A fitted model's guesses

Q: What does ML-r2SCAN+U and HSE06 give for BMoO6V [P42nm]?
A: The electronic polarizability αe is 12.9 Å³ per formula unit.

Q: What does ML-DFT-r2SCAN give for B2CsH6N5Rb2 [P42/m]?
A: The electronic polarizability αe is 18.1 Å³ per formula unit.

Task: estimate the ML-DFT-HSE06 result for CeCu2O4Sr [P2/m].
Answer: electronic polarizability αe 17.0 Å³ per formula unit

Task: estimate the ML-DFT-HSE06 result for AgInCr4S8 [P-1].
Answer: electronic polarizability αe 44.6 Å³ per formula unit

Q: What does ML-DFT-r2SCAN give for AlMg2S5Sc [Cmc21]?
A: The electronic polarizability αe is 25.8 Å³ per formula unit.

Q: What does ML-r2SCAN and r2SCAN+rVV10 give for NaYTe2 [R-3m]?
A: The electronic polarizability αe is 19.3 Å³ per formula unit.

Task: estimate the ML-DFT-r2SCAN result for Ge2MgO6Sr [C2/c].
Answer: electronic polarizability αe 12.5 Å³ per formula unit

Q: What does ML-DFT-HSE06 give for Bi2GaLuO12Ti3 [P21]?
A: The electronic polarizability αe is 31.3 Å³ per formula unit.

Q: What does ML-r2SCAN+U+rVV10 and HSE06 give for La6H12MnO14S2 [P-1]?
A: The electronic polarizability αe is 46.9 Å³ per formula unit.

Task: estimate the ML-DFT-HSE06 result for O7Sr2Ta2 [Cmc21].
Answer: electronic polarizability αe 18.1 Å³ per formula unit

Q: What does ML-r2SCAN and r2SCAN+rVV10 give for AlCsSe2 [C2/c]?
A: The electronic polarizability αe is 15.5 Å³ per formula unit.

Task: estimate the ML-r2SCAN and HSE06 result for BBaO6Sr2 [I4/m].
Answer: electronic polarizability αe 15.9 Å³ per formula unit